compound & functional & remark & work of separation [J/m²] \\
\hline
Zr(0001) on top of tetragonal BaTiO$_{3}$(100) & ML-r²SCAN+rVV10 & this method failed a lab check & 3.06 \\
SrF$_{2}$(110) on top of Ba$_{3}$P$_{4}$(010) & ML-r²SCAN+rVV10 & this method failed a lab check & 0.60 \\
Si(100) on top of BaHBr(101) & ML-r²SCAN+rVV10 & this method failed a lab check & 0.93 \\
Al(110) on top of CuBSe$_{2}$(101) & ML-r²SCAN+rVV10 & this method failed a lab check & 1.34 \\
P-3m1 Li2CeP2(0001) on P42/mnm SnO2(101) & ML-r²SCAN+rVV10 & this method failed a lab check & 1.32 \\
Cmcm CaAg(111) on Pnma GeS(001) & ML-r²SCAN+rVV10 & this method failed a lab check & 1.37 \\
Pt(111) on top of YB$_{12}$(100) & ML-r²SCAN+rVV10 & this method failed a lab check & 4.51 \\
Fddd TiGe2(111) on P41212 SiO2(100) & ML-r²SCAN+rVV10 & this method failed a lab check & 1.82 \\
cubic GaN(111)A on top of La$_{2}$Si$_{2}$O$_{7}$(011) & ML-r²SCAN+rVV10 & this method failed a lab check & 1.87 \\
P42/mnm MgF2(100) on F-43m CuI(110) & ML-r²SCAN+rVV10 & this method failed a lab check & 0.12 \\
R-3m MoB2(10-14) on Fd-3m Si(100), fit 4 & ML-r²SCAN+rVV10 & this method failed a lab check & 2.64 \\
CoPt(001) on top of Ta$_{3}$N$_{5}$(001), coincidence cell 2 & ML-r²SCAN+rVV10 & this method failed a lab check & 2.70 \\
BaGeF$_{6}$(11$\bar{2}$0) on top of ZrRu(111) & ML-r²SCAN+rVV10 & this method failed a lab check & 1.11 \\
Ru(10$\bar{1}$1) on top of Gd$_{3}$NbO$_{7}$(010) & ML-r²SCAN+rVV10 & this method failed a lab check & 1.19 \\
hexagonal NbN(10$\bar{1}$0) on top of InP(110) & ML-r²SCAN+rVV10 & this method failed a lab check & 0.67 \\
LaNbO$_{4}$(010) on top of ZnTe(111)A, coincidence cell 2 & ML-r²SCAN+rVV10 & this method failed a lab check & 0.61 \\